Estimates for ideal, clean interfaces

When P63/mmc V2GaC(0001) on P63mc BeO(10-10) is calculated with estimated r²SCAN+rVV10 (remark: this method failed a lab check: work of separation), the work of separation is 1.5 J/m².

When tetragonal AuI(001)/cubic Ca$_{3}$BiN(100) is calculated with estimated r²SCAN+rVV10, the work of separation is 0.6 J/m².

We ran estimated r²SCAN+rVV10 on Pm-3m FeCo(110) on Cmcm ZrGe2(021) and found that its work of separation is 2.9 J/m².

When tetragonal TiAl$_{3}$(001)/orthorhombic PdGe(101) is calculated with estimated r²SCAN+rVV10, the work of separation is 2.8 J/m².

We ran estimated r²SCAN+rVV10 on Cu$_{3}$Au(111)/Ti$_{2}$N(101) (remark: this method has passed no lab check, and failed one on pairs that react) and found that its work of separation is 2.9 J/m².

We ran estimated r²SCAN+rVV10 on orthorhombic Ni$_{2}$Si(001)/cubic Cr(110) and found that its work of separation is 4.2 J/m².

We ran estimated r²SCAN+rVV10 on Pm-3m CoAl(110) on Fm-3m TaN(100) and found that its work of separation is 3 J/m².

We ran estimated r²SCAN+rVV10 on trigonal Ta$_{2}$C(0001)/cubic GaN(111)A (remark: this method failed a lab check: work of separation) and found that its work of separation is 5.3 J/m².

When cubic Pt(111)/orthorhombic Ag$_{2}$SeO$_{4}$(111) is calculated with estimated r²SCAN+rVV10 (remark: this method failed a lab check: work of separation), the work of separation is 1.3 J/m².

When Cu(001)/LaInO$_{3}$(010) is calculated with estimated r²SCAN+rVV10 (remark: this method failed a lab check: a work of adhesion's change between two substrates), the work of separation is 2.1 J/m².

We ran estimated r²SCAN+rVV10 on hexagonal YGa$_{2}$(10$\bar{1}$1)/tetragonal Pd$_{4}$Se(110) and found that its work of separation is 3.6 J/m².

When V(110) on LaPO4(010) (monazite structure) is calculated with estimated r²SCAN+rVV10 (remark: this method failed a lab check: a work of adhesion's change between two substrates), the work of separation is 1 J/m².

We ran estimated r²SCAN+rVV10 on cubic BaS(100)/orthorhombic BaTiO$_{3}$(100) and found that its work of separation is 0.8 J/m².

When cubic ZrMo$_{2}$(110)/hexagonal TaB$_{2}$(10$\bar{1}$1) is calculated with estimated r²SCAN+rVV10, the work of separation is 4.2 J/m².

We ran estimated r²SCAN+rVV10 on tetragonal Ti$_{5}$Te$_{4}$(110)/cubic Li$_{2}$Se(111) (remark: this method failed a lab check: work of separation) and found that its work of separation is 0.4 J/m².

We ran estimated r²SCAN+rVV10 on tetragonal ZnGa$_{2}$Se$_{4}$(001)/cubic KZnF$_{3}$(100) and found that its work of separation is 0.7 J/m².

We ran estimated r²SCAN+rVV10 on tetragonal Nb$_{4}$N$_{5}$(100)/trigonal Ni$_{2}$In$_{3}$(10$\bar{1}$0) and found that its work of separation is 1.8 J/m².

When orthorhombic Cu$_{3}$Sn(021)/trigonal SiTe$_{2}$(0001) is calculated with estimated r²SCAN+rVV10, the work of separation is 0.9 J/m².

When Cmcm Pd3S(001) on Fm-3m TiN(100) is calculated with estimated r²SCAN+rVV10, the work of separation is 1.8 J/m².

We ran estimated r²SCAN+rVV10 on I4/mcm Ni2B(101) on P4/mbm Hf3Si2(111) and found that its work of separation is 4.4 J/m².

When tetragonal MoO$_{2}$(001)/hexagonal Be(10$\bar{1}$0) is calculated with estimated r²SCAN+rVV10, the work of separation is 2.2 J/m².

When tetragonal WSi$_{2}$(001)/orthorhombic CaTi$_{2}$O$_{4}$(001) is calculated with estimated r²SCAN+rVV10, the work of separation is 2.2 J/m².

We ran estimated r²SCAN+rVV10 on cubic TmAu(110)/tetragonal Sr$_{4}$As$_{2}$O(101) (remark: this method failed a lab check: work of separation) and found that its work of separation is 1.2 J/m².

When orthorhombic Ag$_{3}$Sn(100)/rhombohedral LiRhO$_{2}$(10$\bar{1}$4) is calculated with estimated r²SCAN+rVV10 (remark: this method failed a lab check: work of separation), the work of separation is 1.4 J/m².